Within ML-r2SCAN+rVV10, AuIrSr6 (C2/m, No. 12) is found to have an interband part of Im ε(ω) at a photon energy of 1.5 eV of 14.